Machine-learning estimates for possibly hypothetical materials (not simulated directly):

compound; symmetry; system; functional; remark; acceptor ionization energy (1-/0) [eV]
TiSc2BeO6; No. 62; H_i defect; ML-DD-RSH-CAM; further charges may be stable; 5.62
MgGeO3; Cmcm; Fe on Mg's site; ML-HSE06; further charges may be stable; 4.79
SrCu2SiSe2O2; No. 42; V_Cu defect; ML-HSE06; further charges may be stable; 0.12
Sr2Ge; Pnma; Sb on Ge's site; ML-r2SCAN with HSE06 band edges; further charges may be stable; 0.99
P2IrAuS2; P42/mcm; F on S's site; ML-r2SCAN with HSE06 band edges; further charges may be stable; 0.74
Th2HfTe6; R-3; Li on Hf's site; ML-r2SCAN with HSE06 band edges; further charges may be stable; 0.12
SnY4BaS8; No. 14; Ba_Y defect; ML-HSE06; further charges may be stable; 0.22
Bi6CO16P2; No. 5; O_i defect; ML-HSE06; further charges may be stable; 1.43
V2YbK2RbO8; No. 164; Pm_K defect; ML-HSE06; "further charges may be stable; 4f levels left out"; 4.29
Al4SiO8; No. 12; Mg_Al defect; ML-HSE06; further charges may be stable; 0.76
Bi2Ca2Se5; No. 164; Li_Ca defect; ML-r2SCAN+rVV10 with HSE06 band edges; further charges may be stable; 0.01
Ga6Sr5O14; No. 14; Sc_Sr defect; ML-DD-RSH-CAM; further charges may be stable; 6.24
CdNa2SiSe2S2; No. 5; V_Se defect; ML-DD-RSH-CAM; further charges may be stable; 3.52
Bi2MgBa2; No. 36; Li_Mg defect; ML-r2SCAN+rVV10 with HSE06 band edges; further charges may be stable; 0.00
SnSrTeO6; No. 149; N_O defect; ML-r2SCAN with HSE06 band edges; further charges may be stable; 3.08
Ga2SiS; I-42d; F on S's site; ML-r2SCAN with HSE06 band edges; further charges may be stable; 1.24
C4H8N2O2; No. 61; B_C defect; ML-HSE06; further charges may be stable; 2.19
SiPCl; No. 160; V_P defect; ML-r2SCAN+rVV10 with HSE06 band edges; further charges may be stable; 1.81
GdCu2O4; C2/c; Ga on Gd's site; ML-DD-RSH-CAM; further charges may be stable; 2.19
ReCaKO5; No. 129; Re_Ca defect; ML-DD-RSH-CAM; further charges may be stable; 5.13
Ta2MgBa3O9; No. 164; V_Ba defect; ML-r2SCAN with HSE06 band edges; further charges may be stable; 0.65
GaZn2PN4; No. 82; Cr_Ga defect; ML-r2SCAN with HSE06 band edges; further charges may be stable; 3.38
Al2CuLaO4; No. 187; H_i defect; ML-HSE06; further charges may be stable; 1.58
NaH2PO3; No. 14; N_O defect; ML-r2SCAN with HSE06 band edges; further charges may be stable; 3.31
Ba4Sb2Te; No. 55; V_Te defect; ML-HSE06; further charges may be stable; 1.44
Cu2ZnSiS4; Pmn21; Cl on S's site; ML-HSE06; further charges may be stable; 2.05
La2SnO5; Cmcm; La on Sn's site; ML-r2SCAN with HSE06 band edges; further charges may be stable; 1.22
Mg2AsN3; No. 36; N_i defect; ML-DD-RSH-CAM; further charges may be stable; 3.39
BaGeSi3O9; No. 188; Al_Ge defect; ML-HSE06; further charges may be stable; 0.81
GaInAg2Te3Se; No. 1; Sb_Se defect; ML-r2SCAN with HSE06 band edges; further charges may be stable; 0.53
ZnBaAsF; No. 129; O_F defect; ML-r2SCAN with HSE06 band edges; further charges may be stable; 0.02
RuP4; No. 2; N_P defect; ML-r2SCAN with HSE06 band edges; further charges may be stable; 1.62